AlIn2Ga4Sn8Pd3 in P-1; ML-r²SCAN; bulk modulus 63 GPa
Ag in Fm-3m, dilute Au solute; ML-r²SCAN; heat of solution from its element -0.10 eV